ML-r²SCAN predicts that amorphous AsSeS (atomic ratio As:Se:S = 11:51:38) (remark: a learned potential made the glass) has a static dielectric constant of 7.13. ML-r²SCAN gives amorphous Ba–Mg–O–N (38.7 at.% Ba, 13.6 at.% Mg, 38.7 at.% O and 9.1 at.% N) (remark: a learned potential made the glass) a static dielectric constant of 19.0. ML-r²SCAN predicts that amorphous AlNTe (atomic ratio Al:N:Te = 43:29:28, 2.343 g/cc) (remark: a learned potential made the glass) has a static dielectric constant of 12.1. ML-r²SCAN gives amorphous Si25.2B7.7La2.1O65 (remark: a learned potential made the glass) a static dielectric constant of 4.55. ML-r²SCAN predicts that amorphous Ti18.3Zr15O66.7 (remark: a learned potential made the glass) has a static dielectric constant of 27.3. ML-r²SCAN gives amorphous Si25.8Al5.9Y3.1O65.2 (remark: a learned potential made the glass) a static dielectric constant of 5.22. ML-r²SCAN gives amorphous Hf16.5Sc14.7La5.5O63.3 (remark: a learned potential made the glass) a static dielectric constant of 20.9. ML-r²SCAN predicts that amorphous Si28.8Ca6.8O64.4 (remark: a learned potential made the glass) has a static dielectric constant of 5.49. ML-r²SCAN predicts that amorphous Te29.9B4.1O66 (remark: a learned potential made the glass) has a static dielectric constant of 21.9. ML-r²SCAN gives amorphous Hf74Sr17Y9 oxide (remark: a learned potential made the glass) a static dielectric constant of 17.5. ML-r²SCAN predicts that amorphous Sn49La28K16Zn7 oxide (remark: a learned potential made the glass) has a static dielectric constant of 15.7. ML-r²SCAN predicts that amorphous B25.1Sn12.4O62.5 (remark: a learned potential made the glass) has a static dielectric constant of 7.14. ML-r²SCAN gives amorphous Ga–La–O–N (22 at.% Ga, 22 at.% La, 35.8 at.% O and 20.1 at.% N) (remark: a learned potential made the glass) a static dielectric constant of 21.6. ML-r²SCAN gives amorphous Hf19.8Al11.2Sc5O64 (remark: a learned potential made the glass) a static dielectric constant of 16.3. ML-r²SCAN gives amorphous In22.6Mg19.1Sn1.7O56.5 (remark: a learned potential made the glass) a static dielectric constant of 13.7. ML-r²SCAN gives amorphous La23Ta7.5Si5.4O64.1 (remark: a learned potential made the glass) a static dielectric constant of 20.7. ML-r²SCAN gives amorphous Fe50B28Zr22 oxynitride with 50% N (remark: a learned potential made the glass) a static dielectric constant of 16.8. ML-r²SCAN gives amorphous Zn50Si27Sn14Ga9 oxide (remark: a learned potential made the glass) a static dielectric constant of 10.2. ML-r²SCAN predicts that amorphous Si9.8Zr9.1Ta9.1Y4.6O67.4 (remark: a learned potential made the glass) has a static dielectric constant of 13.7. ML-r²SCAN gives amorphous Mg41.5La6.8O51.7 (remark: a learned potential made the glass) a static dielectric constant of 13.0. ML-r²SCAN gives amorphous InSiSb (atomic ratio In:Si:Sb = 14:34:52) (remark: a learned potential made the glass) a static dielectric constant of 25.9. ML-r²SCAN predicts that amorphous WGeSe (atomic ratio W:Ge:Se = 4:33:63) (remark: a learned potential made the glass) has a static dielectric constant of 9.0. ML-r²SCAN predicts that amorphous Bi94B6 oxide (remark: a learned potential made the glass) has a static dielectric constant of 25.3. ML-r²SCAN predicts that amorphous Te65Ge29Ta6 oxide (remark: a learned potential made the glass) has a static dielectric constant of 16.6. ML-r²SCAN gives amorphous Hf57Y33Zn10 oxide (remark: a learned potential made the glass) a static dielectric constant of 19.1. ML-r²SCAN gives amorphous Si–Al–O–N (33.8 at.% Si, 8.4 at.% Al, 12.7 at.% O and 45 at.% N) (remark: a learned potential made the glass) a static dielectric constant of 8.3. ML-r²SCAN gives amorphous SiSeS (atomic ratio Si:Se:S = 18:20:62) (remark: a learned potential made the glass) a static dielectric constant of 5.00. ML-r²SCAN predicts that amorphous Si–B–O–N (30.6 at.% Si, 9.7 at.% B, 27.5 at.% O and 32.2 at.% N) (remark: a learned potential made the glass) has a static dielectric constant of 5.79. ML-r²SCAN gives amorphous W55Mg45 oxide (remark: a learned potential made the glass) a static dielectric constant of 10.1. ML-r²SCAN gives amorphous Si40Cu36Al18Zr6 oxide (remark: a learned potential made the glass) a static dielectric constant of 7.6. ML-r²SCAN predicts that amorphous Si–Zn–O–N (25.7 at.% Si, 17.1 at.% Zn, 34.9 at.% O and 22.3 at.% N) (remark: a learned potential made the glass) has a static dielectric constant of 8.6. ML-r²SCAN gives amorphous Ti18.2Al10.2Ge6.7O65 (remark: a learned potential made the glass) a static dielectric constant of 16.2.